These calculated values have been blurred a little, so none is exact

formula  space group  system  method  remark  result
low quartz (SiO2)  -  C on Si's site next to Sn on Si's site  approximate HSE06  the host may rearrange around C_Si–Sn_Si(-1)  binding energy (attraction positive) for C_Si(0) + Sn_Si(-1) → C_Si–Sn_Si(-1) 0.69 eV
4H-SiC  -  complex of Cl replacing a C atom and a missing C atom  approximate HSE06  Cl_C–v_C(+1) has rearranged away from the named sites; Cl_C–v_C(0) has rearranged away from the named sites  ε(+1/0) − E_V 2.1 eV
cubic BAs  F-43m  C at a site normally held by As as a nearest neighbour of a vacant As site  approximate HSE06  C_As–v_As(-1) can rearrange into a lower defect; v_As(0) can rearrange into a lower defect  binding energy of the pair in charge state -1 0.54 eV
wurtzite AlN  -  Ca occupying one Al site adjacent to Hf at a site normally held by Al  approximate HSE06  -  binding energy associated with Ca_Al(0) + Hf_Al(+1) → Ca_Al–Hf_Al(+1) 0 eV
corundum (Al2O3)  -  Ga_Al-Ga_Al pair  approximate HSE06  -  defect-pair binding energy for Ga_Al(0) + Ga_Al(+1) → Ga_Al–Ga_Al(+1) 0.14 eV
HfO2  Pca21  F substituting for O paired with an O vacancy  approximate HSE06  -  -1/-3 transition level relative to the CBM (downward) 0.98 eV
baddeleyite (ZrO2)  -  Ge on Zr's site next to Hf on Zr's site  approximate HSE06  -  +1/0 charge-state transition energy above the VBM 1.01 eV
diamond-cubic Ge  Fd-3m  P on Ge's site next to Sb on Ge's site  approximate HSE06  -  E(+2/0) − E_VBM 0.33 eV